# Learned estimates of DFT results for materials that may not exist (not calculations)

[ML-HSE06+D3] trigonal Ga₆Ir₇O₂₄P₆Te₁₄ (P3, no. 143): estimated bandgap energy = 0.30 eV
[ML-HSE] tetragonal HfSe₄ (P4/mcc, no. 124): estimated bandgap energy = 0.07 eV
[ML-HSE] rhombohedral LiMo₂Nb₃O₁₄ (R3̄m, no. 166): estimated bandgap energy = 3.55 eV
[ML-HSE] tetragonal HgLiRbSe₂ (I4̄m2, no. 119): estimated bandgap energy = 1.51 eV
[ML-HSE] tetragonal Mg₃SnTe₄ (I4̄2m, no. 121): estimated bandgap energy = 1.53 eV
[ML-HSE] AgZnSe3 (Cc): estimated bandgap energy = 1.02 eV
[ML-HSE] monoclinic La₆Rb₉S₂₀Si₂Y₃ (C2/m, no. 12): estimated bandgap energy = 2.05 eV
[ML-HSE] triclinic ordered CaAg₂Sn₁.₅Ge₀.₅Cl₈ (P1, no. 1): estimated bandgap energy = 3.74 eV